Estimates, from a fitted model

For each compound: ML-estimated elastic stiffness c_11 [GPa]; ML-estimated modulus of elasticity [GPa]; ML-estimated volume per atom [Å³/atom]
GeNi<sub>2</sub>: 233 130 11.61
PAu: 122 64 20.2
Cl₃KZn: 31.1 23 26.3
NBr: 9.0 11 28.0
Ga<sub>0.01</sub>In<sub>0.99</sub>P<sub>3</sub>: 123 67 20.0
CsN: 25.9 16 30.8
KLiWSe<sub>4</sub>: 32.4 18 28.3
Ga<sub>3</sub>MoAs<sub>2</sub>P<sub>3</sub>: 164 140 18.88
TmLuZn: 99 80 24.2
Sc<sub>0.69</sub>V<sub>0.31</sub>: 105 79 21.0
Mo3Sb5.24Te1.76: 182 160 22.4
CaIF: 66 36 25.0
AgBiH<sub>2</sub>Cl<sub>6</sub>: 31.7 18 22.5
Cs<sub>3</sub>LiCr<sub>2</sub>O<sub>8</sub>: 46.3 31 19.06
Gd2Ni3S: 167 120 16.74
Al0.87Y0.13N: 307 240 11.19
Pm2Te3 (Im-3m): 92 70 31.2
Co<sub>4.44</sub>Pd<sub>0.56</sub>Zn<sub>8</sub>: 197 150 13.21
AlTlS<sub>2</sub>: 54 41 24.1
W<sub>5</sub>Bi<sub>3</sub> (I4/mcm): 234 140 19.88
Ti0.37Mn0.63 (Im-3m): 211 200 13.39
SrTiFe (P-62m): 77 44 24.8
MnSbW (P-62m): 234 170 17.25
Cs<sub>0.9</sub>Rb<sub>0.1</sub>SrF<sub>3</sub>: 80 53 21.3
Ho<sub>2</sub>Ir<sub>2</sub>S<sub>7</sub>: 184 130 18.49
Mg3Fe2Ge3O12 (Ia-3d): 263 200 10.46
HfSi<sub>2</sub>Zr<sub>2</sub>C: 300 270 16.17
K2CaV4O12: 81 56 16.54
Si0.75Ge0.25C: 471 420 10.75
Ba<sub>3</sub>O<sub>24</sub>Sb<sub>5</sub>V<sub>3</sub>Zn: 130 90 14.43
Rb<sub>3</sub>TlCr<sub>2</sub>O<sub>8</sub>: 56 36 17.77
ZrNi<sub>4</sub>Sn (F-43m): 242 200 13.69